According to ML-r2SCAN+U and HSE06, the iron vanadium oxide FeV3O9 (space group No. 9) has a high-frequency dielectric constant of 4.05. According to ML-HSE06, Al2GeSb2 (space group Imm2) has a high-frequency dielectric constant of 11.6. According to ML-r2SCAN, the rubidium yttrium selenide RbYSe2 (space group No. 166) has a high-frequency dielectric constant of 4.89. At the ML-r2SCAN level, Zn5Ga2S8 (space group C2) shows a r2SCAN electronic dielectric constant of 5.49. According to ML-HSE06, Ba20LaLuRu2O25 (space group No. 62) has a high-frequency dielectric constant of 4.02. According to ML-r2SCAN, magnesium ditelluride (MgTe2) (space group No. 10) has a high-frequency dielectric constant of 9.0. At the ML-r2SCAN level, AgCuCs2Sn2Se8 (space group No. 44) shows a high-frequency dielectric constant of 6.80. According to ML-HSE06, Cs4OF2 (space group No. 65) has a high-frequency dielectric constant of 2.70. At the ML-r2SCAN level, the lithium gadolinium selenide LiGdSe2 (space group No. 154) shows a r2SCAN electronic dielectric constant of 6.43. At the ML-HSE06 level, the potassium gadolinium mercury selenide KGdHgSe3 (space group No. 63) shows a high-frequency dielectric constant of 5.78. According to ML-PBE0, SrCa2GeAs4S22 (space group No. 4) has a high-frequency dielectric constant of 4.72. According to ML-r2SCAN+rVV10 and HSE06, AgN2S2O6F6 (space group No. 2) has a high-frequency dielectric constant of 2.65. At the ML-r2SCAN and r2SCAN+rVV10 level, Na4Ru2OBr10 (space group No. 57) shows a high-frequency dielectric constant of 5.51. At the ML-r2SCAN level, ordered Cu8Mo1.5W1.5P2S11 (space group No. 62) shows a high-frequency dielectric constant of 7.84. At the ML-HSE06 level, the rubidium magnesium mercury selenide Rb2Mg9Hg6Se16 (space group No. 2) shows a high-frequency dielectric constant of 5.30. At the ML-r2SCAN level, Ag2Ga2SSe3 (space group C2) shows a r2SCAN electronic dielectric constant of 7.38. At the ML-HSE06 level, Rb2TiF6 (space group P-3m1) shows a high-frequency dielectric constant of 2.19. At the ML-r2SCAN+U and HSE06 level, Cu2Si2N3H3F5 (space group No. 15) shows a high-frequency dielectric constant of 2.66. At the ML-r2SCAN and r2SCAN+rVV10 level, PtSeS (space group No. 156) shows a high-frequency dielectric constant of 19.1. At the ML-r2SCAN level, the potassium lithium aluminum fluoride K2LiAl3F12 (space group No. 166) shows a high-frequency dielectric constant of 1.92. At the ML-r2SCAN level, CsPrP4O12 (space group No. 14) shows a high-frequency dielectric constant of 2.61. According to ML-r2SCAN, Na2LiY2B3N6 (space group No. 224) has a r2SCAN electronic dielectric constant of 4.17. According to ML-r2SCAN, RbAlHBP2O9 (space group No. 2) has a r2SCAN electronic dielectric constant of 2.45. According to ML-HSE06, the cadmium hafnium protactinium oxide CdHfPa2O8 (space group No. 15) has a high-frequency dielectric constant of 4.65.